Surrogate-model predictions for known or invented materials:

monoclinic Na2ScTe3 (space group C2/m) | ML-HSE | estimated energy band gap: 0.0 eV
monoclinic Pd2SeS3 (space group P2_1) | ML-G0W0 with spin-orbit coupling | estimated energy band gap: 0.9 eV